{"compound": "Ca₂Ni₄O₇STe₂", "space_group": "No. 12", "system": "at T = 300 K", "method": "ML-r2SCAN", "percent of heat-carrying phonon scattering due to four-phonon processes": 8.6}
{"compound": "BaO₆V₂", "space_group": "No. 12", "system": "at T = 300 K", "method": "ML-r2SCAN+rVV10", "percent of heat-carrying phonon scattering due to four-phonon processes": 20.9}
{"compound": "O₅V₂", "space_group": "No. 63", "system": "at T = 300 K", "method": "ML-r2SCAN", "percent of heat-carrying phonon scattering due to four-phonon processes": 17.6}
{"compound": "Hg₂IKO₂", "space_group": "No. 180", "system": "at T = 300 K", "method": "ML-r2SCAN+rVV10", "percent of heat-carrying phonon scattering due to four-phonon processes": 21.7}